These calculated values have been blurred a little, so none is exact.

Entry for the Ga-on-Si defect in atomic layer 5 (site 2, next to 4 Si atoms) of the Si/amorphous Ti0.50Si0.50 junction, sample 1: approximate r²SCAN (VASP, relaxed, k points: 4) ΔΦBn = about 0.93 eV.
We report the approximate r²SCAN+rVV10 with HSE06 band edges hole barrier from BaO2 into BN for the BaO2(110)/hexagonal BN(0001) interface as 2.2 eV.
For the Schottky barrier height for electrons for HfSe3(001) with a LuRh2(110) overlayer (remark: this method failed a lab check: a barrier's change between two metals on one substrate), the approximate r²SCAN+rVV10 with HSE06 band edges value is -0.33 eV.
For the Te(10-10)/InN(10-10) interface, the electron barrier from InN into Te expected from approximate r²SCAN+rVV10 with HSE06 band edges is 1.29 eV.
Going by approximate HSE06, the binding energy Eb for neutral defects (> 0 is attractive) for the (Si_C + Cl_C) complex in 4H-SiC (P63mc) should be about -0.40 eV.
